Estimates from a network trained on simulations for materials that may not exist.

compound  space group  method  remark  estimated E_g [eV]
tetragonal Pb3Rb4Sn  I-4, no. 82  ML-G0W0 with spin-orbit coupling  -  1.03
BaZn3ScInO7  P63mc  ML-HSE06  -  3.68
LiLaPdO3  P-1  ML-G0W0 with spin-orbit coupling  -  2.52
monoclinic ordered LaIn0.5Al0.5O3  P2_1/c, no. 14  ML-HSE06  -  5.70
monoclinic C6H4Au2Cl6As2S2  C2/c, no. 15  ML-HSE06  -  2.88
GdPu6InGe4Te15  C2  ML-HSE06  -  0.72
tetragonal OSe4Sr5  I4, no. 79  ML-HSE06  -  3.34
CuNi2CrO6  P-1  ML-HSE06  -  1.36
orthorhombic CaPSbSrZn  Cmc2_1, no. 36  ML-DD-r²SCANH with spin-orbit coupling  -  0.93
monoclinic Ge3InN5  Pm, no. 6  ML-HSE06  -  2.27
monoclinic AgCeO5V  C2/c, no. 15  ML-HSE06  -  2.94
monoclinic GaNiSi  P2_1/c, no. 14  ML-HSE06  -  0.00
triclinic AgInS3Se7Zn8  P-1, no. 2  ML-HSE06  -  1.88
monoclinic Au3Ir3Si7Te3Tl3  P2_1/c, no. 14  ML-G0W0 with spin-orbit coupling  -  0.54
orthorhombic Na3Nd5O9·H2O  Pca2_1, no. 29  ML-HSE06  4f levels left out  5.16
monoclinic As8Cu3Hg7P8  C2, no. 5  ML-HSE06  -  0.00
SmErCu2S4O16  Pm  ML-HSE06  4f levels left out  4.19
monoclinic Cr2F5NaO4  P2/c, no. 13  ML-HSE06+D3  -  3.90
orthorhombic AmCl3Cs2LuPb3  Imm2, no. 44  ML-HSE06  -  0.00
monoclinic B2P2Zn  C2/m, no. 12  ML-HSE06  -  0.00
LuCaO3  Cc  ML-HSE06  -  5.01
Rb3SbTe3S  R3m  ML-G0W0 with spin-orbit coupling  -  2.09
RbAcSeS  R3m  ML-HSE06  -  3.43
orthorhombic AlCrFO4  Pnma, no. 62  ML-HSE06  -  3.81
orthorhombic Ga3Tc2V3  Imm2, no. 44  ML-HSE06  -  0.00
monoclinic Ba2O22Si13  C2, no. 5  ML-HSE06  -  4.16
tetragonal BaCa8LaS12  I4/mmm, no. 139  ML-HSE06  -  0.00
monoclinic Li2O6Si2Zn  C2/c, no. 15  ML-HSE06  -  6.15
monoclinic CuGaGeS  P2/m, no. 10  ML-HSE06+D3  -  0.36
monoclinic BIr4LaS9  Pc, no. 7  ML-HSE06  -  1.71
FeScZrSe5  Cmcm  ML-HSE06 with spin-orbit coupling  -  0.70
tetragonal Ag5Bi2F16Rb5  I-4, no. 82  ML-HSE06  -  4.19